Properties predicted by machine learning for materials that may not exist (not calculations):

The (001) surface of Cu21Ga19 (P1) was studied in an ML model of the study of adsorption in HSE06+D4 (starting from r2SCAN's structures), where its E$_{ads}$(H) from HSE06+D4 equals -0.08 eV. a C$_{2}$H$_{5}$N$_{4}$O$_{3}$PZn(11$\bar{1}$) slab (No. 15) was studied in ML-DFT-r2SCAN, where its r2SCAN E$_{ad}$(NH$_{3}$) equals -1.01 eV. The (11-21) surface of MgRh6Bi4 (P-6m2) was studied in ML-RPBE, where its RPBE adsorption energy of N equals 0.15 eV. Within ML-RPBE, the (110) surface of Dy2Mn3Si4Mo9 (P42/n) is found to have a RPBE adsorption energy of N of -1.35 eV.